Machine-learning estimates for possibly hypothetical materials (not calculations):

According to ML-RPBE, the (110) surface plane of In4Rh3PdNi4Au4 (P-43m) has an adsorption energy of COOH by RPBE of -0.73 eV. At the ML-HSE06 level, the sodium calcium fluoride NaCaF3 (Pnma) shows a predicted band gap of 8.97 eV.